Estimated by a model fitted to DFT

Q: What does ML-r2SCAN+rVV10 give for P6₃/m Nb₃Te₄(101̄0) grown on I4₁/a BaMoO₄(101) (remark: this method failed a lab check: work of separation)?
A: The work of separation is 0.94 J/m².

Q: What does ML-r2SCAN+rVV10 give for R3̄m HgIn(112̄0) grown on R3̄m PtCoO₂(0001)?
A: The work of separation is 3.24 J/m².

Task: estimate the ML-r2SCAN+rVV10 result for I41/amd Mo2N(001) on Pnma PdGe(101).
Answer: work of separation 2.78 J/m²

Q: What does ML-r2SCAN+rVV10 give for Fm3̄m RbF(100) grown on P4̄m2 AlGaAs₂(100) [zincblende (110)]?
A: The work of separation is 0.22 J/m².

Q: What does ML-r2SCAN+rVV10 give for P6/mmm YB₂(101̄0) grown on Cmc2₁ Si₂N₂O(010) (remark: this method failed a lab check: work of separation)?
A: The work of separation is 2.93 J/m².

Q: What does ML-r2SCAN+rVV10 give for P6₃/mmc Mg(0001) grown on P6/mmm YbSi₂(101̄1)?
A: The work of separation is 1.27 J/m².

Q: What does ML-r2SCAN+rVV10 give for P63/mmc AuSn(10-11) on Fm-3m Pb(111)?
A: The work of separation is 1.33 J/m².

Task: estimate the ML-r2SCAN+rVV10 result for P6₃mc MoN(112̄0) grown on P3̄m1 CaI₂(0001) (remark: this method failed a lab check: work of separation).
Answer: work of separation 0.47 J/m²

Q: What does ML-r2SCAN+rVV10 give for I4/mmm Ba2ZrO4(001) on P42/mnm MnO2(100)?
A: The work of separation is 0.8 J/m².

Q: What does ML-r2SCAN+rVV10 give for Fm-3m YSe(100) on P6/mmm YCo5(0001)?
A: The work of separation is 2.6 J/m².

Task: estimate the ML-r2SCAN+rVV10 result for Fm-3m Cu(110) on Fm-3m LiI(111) (remark: this method failed a lab check: work of separation).
Answer: work of separation 0.83 J/m²

Task: estimate the ML-r2SCAN+rVV10 result for P6̄m2 NbN(101̄0) grown on P6₃/mmc C(0001).
Answer: work of separation 0.5 J/m²

Task: estimate the ML-r2SCAN+rVV10 result for Fd3̄m PrMg₂(110) grown on Pnnm PtGe₂(101).
Answer: work of separation 2.75 J/m²

Q: What does ML-r2SCAN+rVV10 give for Pm-3m FeNi3(100) on I4/mcm Ta2Si(101)?
A: The work of separation is 4.7 J/m².

Task: estimate the ML-r2SCAN+rVV10 result for Fm3̄m PaAs(100) grown on P6₃/mmc MgMoN₂(101̄2) (remark: this method failed a lab check: work of separation).
Answer: work of separation 2.18 J/m²

Q: What does ML-r2SCAN+rVV10 give for P6₃/mmc Dy(101̄0) grown on P4/mmm MnIr(112)?
A: The work of separation is 3.7 J/m².

Task: estimate the ML-r2SCAN+rVV10 result for P6₃/mmc AlTi₄N₃(0001) grown on P2/c InTaO₄(110) (remark: this method failed a lab check: work of separation).
Answer: work of separation 3.17 J/m²

Task: estimate the ML-r2SCAN+rVV10 result for Pt(001) on Ti2N(111) (anti-rutile structure) (remark: this method has passed no lab check, and failed one on pairs that react).
Answer: work of separation 4.55 J/m²

Task: estimate the ML-r2SCAN+rVV10 result for Zr(0001)/SiO₂(0001) (quartz type) (remark: this method failed a lab check: a work of adhesion's change between two substrates).
Answer: work of separation 0.45 J/m²

Task: estimate the ML-r2SCAN+rVV10 result for P6/mmm YB₂(101̄1) grown on F4̄3m YPtSb(110) (remark: this method failed a lab check: work of separation).
Answer: work of separation 1.97 J/m²

Task: estimate the ML-r2SCAN+rVV10 result for Cmcm TiSi₂(010) grown on Fm3̄m NaF(100) (remark: this method failed a lab check: work of separation).
Answer: work of separation 0.57 J/m²

Q: What does ML-r2SCAN+rVV10 give for Pt₃Sn(111)/Sn-terminated 211 MAX-structured Zr₂SnC(0001) (remark: this method has passed no lab check, and failed one on pairs that react)?
A: The work of separation is 2.75 J/m².

Task: estimate the ML-r2SCAN+rVV10 result for Pnma PdGe(111) on P63/mmc GaSe(0001) (remark: this method failed a lab check: work of separation).
Answer: work of separation 0.65 J/m²

Task: estimate the ML-r2SCAN+rVV10 result for P2₁/c MoO₂(100) grown on R3̄m KTbS₂(101̄4) (remark: this method failed a lab check: work of separation).
Answer: work of separation 0.89 J/m²

Q: What does ML-r2SCAN+rVV10 give for P3₁21 IrGe₄(0001) grown on Pm3̄m TiRe(100)?
A: The work of separation is 4.48 J/m².

Q: What does ML-r2SCAN+rVV10 give for TiAl(101)/scheelite-structured LiYF₄(101) (remark: this method failed a lab check: a work of adhesion's change between two substrates)?
A: The work of separation is 0.7 J/m².

Q: What does ML-r2SCAN+rVV10 give for P3̄m1 MgCl₂(0001) grown on Fm3̄m PbF₂(111)?
A: The work of separation is 0.23 J/m².

Q: What does ML-r2SCAN+rVV10 give for I4₁md NbP(001) grown on R3̄m Ti₈C₅(011̄2)?
A: The work of separation is 3.39 J/m².

Task: estimate the ML-r2SCAN+rVV10 result for I4/mmm NbGa₃(001) grown on I4/m Zr₅Te₄(100).
Answer: work of separation 1.19 J/m²

Task: estimate the ML-r2SCAN+rVV10 result for Fm3̄m NiSi₂(110) grown on P4/mbm Ta₃B₂(100).
Answer: work of separation 3.56 J/m²

Q: What does ML-r2SCAN+rVV10 give for Pm3̄m HoTl(100) grown on Cmcm Ta₃N₅(110) (remark: this method failed a lab check: work of separation)?
A: The work of separation is 3.01 J/m².

Task: estimate the ML-r2SCAN+rVV10 result for P6/mmm ZrB2(10-11) on Pnma LaGaO3(100) (remark: this method failed a lab check: work of separation).
Answer: work of separation 2.09 J/m²